Output of a DFT surrogate for real and hypothetical materials.

CuAu(101)/MgSiN₂(010) interface / ML-r2SCAN+rVV10 with HSE06 band edges / n-type Schottky barrier height 3.20 eV